Rough figures, taken from calculations and perturbed at random.

Question: For Sn migration by the vacancy mechanism in Al (Fm-3m, fcc, on Al's site, paired with a vacancy of Al), what is the formation energy of a vacancy in approximate r2SCAN? Answer: about 1.51 eV.
The trap level E_t − E_v (2+/0) that approximate r2SCAN assigns to a germanium-on-aluminum substitution neighboring a hafnium-on-aluminum substitution (GeAl–HfAl) in alpha-Al2O3 (R-3c, No. 167) is 3.8 eV.
In the approximate r2SCAN+rVV10 with HSE06 band edges description of ScPtSb(110) [F-43m] with a chromium aluminum carbide (0001) [P6_3/mmc] overlayer (remark: this method failed a lab check: a barrier's change between two metals on one substrate), the n-SBH is 0.0 eV.
For reference, the approximate r2SCAN dopant energy on the P lattice site in the second InP atomic layer from the interface, relative to the primary interface site for C in place of As or P at the interface of In0.5Ga0.5As on InP(001) (1.43×10¹⁴ per cm²) is about 0.1 eV.
The short answer is that the approximate HSE06 trap depth E_c − E_t (−/3−) for a gallium-on-zirconium substitution neighboring a tantalum-on-zirconium substitution (GaZr–TaZr) in baddeleyite (ZrO2) (remark: some electrons of Ga_Zr–Ta_Zr(-3) may be the host's own) is about 0.62 eV.
Q: What is the approximate r2SCAN interface segregation energy with respect to a bulk-like site in Si0.25Ge0.75 for the Cl interstitial at the interface between the Ge layer and the underlying Si0.25Ge0.75(001) (areal density 1.59 × 10¹⁴ cm⁻²) (remark: another sort of site lies lower; the alloy is an ordered stand-in)? A: about 0.0 eV.
Approximate HSE06 trap level E_t − E_v (−/2−) for Zr vacancy in HfZrO4 (Pc, an ordered alloy) (remark: the host may rearrange around v_Zr(-1); v_Zr can rearrange into a lower defect): 1.7 eV.
